Estimates, from a fitted model

For each compound: ML-estimated E_g [eV]; ML-estimated average volume per atom [Å³]
EuMn2As0.6P1.4, 0.66 20
Ge0.94P0.06, 0.66 22
CsGa0.12W1.88O6 (cesium gallium tungsten oxide), 3.22 15.7
Ag2Mn3FeO8, 1.19 11.2
Bi5Ca8Ge3, 0.41 30
ZrBr2.7265Cl0.1435, 0.91 31
Tl5Ag3O2 (thallium silver oxide), 0.85 22
I4O12PdSr, 1.91 15.9
Cd0.9Mn0.1O (cadmium manganese oxide), 2.34 13.3
H4O10SnTe2, 3.67 10.5
Rb2Ba0.06ScCo0.94F7, 4.52 15.6
Se0.9S0.1O2, 4.25 14.6
SrEuH11Mn, 2.13 10.3
NiTi2(ON)2, 1.43 10.6
tetragonal NiN3 (nickel nitride) (I4_1/a, #88), 2.28 10.6
In0.5P0.26Al0.5As0.74, 1.82 24
Dy0.5Y0.5H3 (dysprosium yttrium hydride), 2.49 9.7
Gd0.69Ho0.31NO4, 4.85 12.3
I4LiO12Tl, 3.62 15.3
Cu4As2Cl3, 1.85 19.3
Tl3AsSe2.7S0.3, 1.32 28
BaBiBrO2 (Cmcm), 3.51 23
Yb0.4Lu0.6Sb2S4, 1.05 24
Ag1.96BiAu0.04O3 (silver bismuth gold oxide), 1.33 15.3